Estimated by a model fitted to DFT

ML-predicted HSE06 run on cubic CdTe, chlorine–molybdenum complex (Cl(Te)–Mo(Cd)) finished: binding energy (positive if they attract) (Fermi level at mid-gap) = 0.32 eV
surrogate HSE06 run on zinc blende InP [F-43m, cubic], copper–iodine complex (Cu(In)–I(P)) finished: binding energy (positive if they attract) (Fermi level at mid-gap) = 1.77 eV
surrogate r2SCAN run on TiO2 [P42/mnm], Ru migration by the interstitial mechanism, rutile, charge 0 finished: migration barrier = 1.22 eV
surrogate HSE06 run on 4H-SiC, palladium–lithium complex (Pd(Si)–Li(i)) finished: binding energy (positive if they attract) (between neutral defects) = 3.04 eV
ML-predicted HSE06 run on alpha-GaN, tungsten–lithium complex (W(Ga)–Li(i)) (remark: shallow levels aren't counted) finished: transition level above valence band (+1/0) = 2.96 eV
surrogate r2SCAN run on rutile SnO2 [P4_2/mnm, tetragonal], diffusion of interstitial palladium, neutral finished: migration barrier = 0.39 eV
ML-HSE06 run on 2H-AlN, calcium–manganese complex (Ca(Al)–Mn(Al)) finished: binding energy (positive if they attract) (between neutral defects) = 1.13 eV
ML-predicted HSE06 run on Ge-I, bismuth–vacancy pair (Bi(Ge)–V(Ge)) (remark: shallow levels aren't counted) finished: transition level below conduction band (-2/-3) = 0.15 eV
estimated HSE06 run on alpha-quartz SiO2 [P3_221, trigonal], oxygen self-interstitial adjacent to interstitial vanadium finished: binding energy (positive if they attract) (O_i(-2) + vanadium_i(+1) → O_i–vanadium_i(-1)) = 3.39 eV
ML-estimated HSE06 run on cubic Y2O3 [Ia-3], Mg on Y's site next to Zn on Y's site finished: binding energy (positive if they attract) (Mg_Y(0) + Zn_Y(+1) → Mg_Y–Zn_Y(+1)) = 1 eV
ML-predicted HSE06 run on zinc-blende GaSb [F-43m], Mg on Ga's site next to P on Ga's site finished: binding energy (positive if they attract) (Mg_Ga(-1) + P_Ga(+2) → Mg_Ga–P_Ga(+1)) = 0.52 eV
ML-predicted HSE06 run on 2H-WSe2, magnesium–silicon complex (Mg(W)–Si(W)) finished: binding energy (positive if they attract) (Fermi level at the valence band's top) = 0.76 eV